- C14H18N2O5Zn (space group C2/c): ML-DFT-HSE06 predicted band gap 4.5 eV
- AuAsO₄ (space group C2/c, no. 15), nitrogen-for-oxygen substitution: ML-r2SCAN with HSE06 band edges (remark: further charges may be stable) (+/0) charge transition level above the VBM 0.7 eV